These calculated values have been blurred a little, so none is exact

* 4H-SiC (P63mc), Ge substituting for Si with the P_Si substitutional defect as its nearest neighbour: approximate HSE06 binding energy (positive if they attract) (between neutral defects) 0.17 eV
* MgO (Fm-3m), Li substituting for Mg next to a Li atom occupying a Mg site: approximate HSE06 binding energy (positive if they attract) (Li_Mg(-1) + Li_Mg(-1) → Li_Mg–Li_Mg(-2)) -0.17 eV
* zinc-blende GaP, O_P-Zn_Ga pair: approximate HSE06 binding energy in the neutral charge state 2.33 eV
* wurtzite GaN (P63mc), O on N's site next to interstitial H: approximate HSE06 binding energy (positive if they attract) (O_N(+1) + H_i(-1) → O_N–H_i(0)) 0.61 eV
* tetragonal SrTiO3, Al-on-Ti substitution in the first coordination shell of Na on the Sr sublattice: approximate HSE06 (remark: sensitive to the host's soft mode; the perfect host can distort, which the reference lacks; the host may rearrange around Al_Ti–Na_Sr(0)) binding energy with pair and constituents neutral 0.91 eV
* bixbyite In2O3, Ga_In substitutional defect adjacent to substitutional Ga on the In site: approximate HSE06 binding energy, neutral complex from neutral partners -0.08 eV
* β-Ga2O3, first-neighbour pair formed by the Be-on-Ga substitution and C on the O sublattice: approximate HSE06 binding energy (positive if they attract) (Be_Ga(-1) + C_O(0) → Be_Ga–C_O(-1)) -0.3 eV
* zinc-blende GaAs (F-43m), nearest-neighbour configuration of substitutional Se on the As site and Se on the As sublattice: approximate HSE06 complex binding energy with E_F at the valence band's top -0.35 eV